Approximate values from a learned model for real and hypothetical materials (not simulated directly)

Calculations on Th4CoAsP (space group C2/m) with ML-r²SCAN yield a R(633 nm) of 49.1 %.
Calculations on BaBi2PdAu2 (space group C222) with ML-r²SCAN+rVV10 yield a R(633 nm) of 51.5 %.